Surrogate-model predictions for possibly hypothetical materials (not first-principles results)

With ML-r²SCAN+rVV10, we obtain for WC-type MoP(0001) on cubic TaN(100) (remark: this method failed a lab check) an ideal work of separation (W_sep) of 4.01 J/m2.

With ML-r²SCAN+rVV10, without spin-orbit coupling, averaged at 300 K, over all directions, we obtain for In8AlAs9 in No. 36 a mean hole effective mass m_h* of 0.54 m₀.

Calculations on Mg5Al4Ga6Ge5As20 in I-42m with ML-r²SCAN yield an electronic dielectric permittivity ε_el (r2SCAN meta-GGA) of 10.4.

Calculations on amorphous As4Ge4Si2Te90 with an ML model of a learned potential yield a specific mass of 5.65 g/cm3.

Calculations on the (11-22) surface of MgV2Se3 in P63/mcm (from the bulk band edges) with ML-HSE06 yield an ionization energy of 5.12 eV.

Calculations on Th4Bi3 in No. 220 with ML-r²SCAN+rVV10 yield a predicted VBM–CBM gap of 0.00 eV.

Calculations on hexagonal Na3Sb(0001) on top of monoclinic Nb2O5(001) with ML-r²SCAN+rVV10 with HSE06 band edges yield an E_v(Na3Sb) - E_v(Nb2O5) of 3.93 eV.

With ML-r²SCAN, we obtain for V10NiSnSb4 in I422 a plasma energy of 1.41 eV.